crystal; space group; theory; static εr
Hf2LuON3; Cmcm; ML-DFT-r2SCAN; 40.8
NaF; P63/mmc; ML-DFT-r2SCAN; 5.12